At the ML-DFT-HSE06 level, La2Ni3Sb4 in P-4m2 shows an estimated band gap of 0.0 eV.

According to ML-r2SCAN+rVV10 with HSE06 band edges, Fm-3m CaF2(110) on P63/mmc LiO(11-20) has a valence offset (film less substrate) of -3.1 eV.

At the ML-r2SCAN with HSE06's shift level, non-crystalline Si0.7Li0.3O0.89N0.44 (remark: a learned potential made the glass; this method failed a lab check) shows an estimated Tauc gap of 5.6 eV.

According to ML-HSE06 with spin–orbit coupling, the interface of InP with MgS1−xSex (x = 0.375) (substrate: InAs(110)) (remark: this method failed a lab check) has a hole barrier from the first layer into the second of 1.4 eV.

According to ML-DFT-HSE06, Ir2MgBaGe2 in No. 164 has an estimated band gap of 0.0 eV.

According to ML-DFT-r2SCAN, La43Mg7Co14NiIr in Ibam has an energy of formation of -0.1 eV per atom.

At the ML-DFT-r2SCAN level, the (110) surface of Gd2HgS4 in I-42d shows an ionization potential of 6.2 eV.

According to ML-DFT-r2SCAN, the interchange of one Cu atom and one Fe atom in Cu2FeHf in No. 4 (charge: 0) has an energy to exchange two nearby atoms of -0.1 eV.

At the ML-DFT-r2SCAN level, Al9Fe3La in No. 7 shows a resistivity at 300 K of 100 μΩ cm.

According to ML-r2SCAN+rVV10, CuGeS2 in Pnma (remark: without LO-TO splitting) has a top optical phonon of 398 cm⁻¹.

According to ML-DFT-r2SCAN, the (130) surface of Hf3P in Cmcm has a work function of 4.0 eV.

At the ML-DFT-r2SCAN level, Sb in dilute solid solution in elemental tin (Sn) in No. 227 shows a heat of solution from its element of 0.2 eV.

At the ML-r2SCANh level, copper germanium sulphide (Cu2GeS3) in No. 9 shows a static permittivity of 12.

At the ML-r2SCAN with HSE06's shift level, non-crystalline Te83As17 (remark: a learned potential made the glass; this method failed a lab check) shows an estimated Tauc gap of 0.6 eV.

According to ML-r2SCAN+rVV10, Fe2B(101) on top of cubic ZnS(110) (remark: this method failed a lab check) has a work of separation of 1.4 J/m².

At the ML-DFT-r2SCAN level, Gd2RbH2S2 in No. 139 shows a bulk modulus of 47 GPa.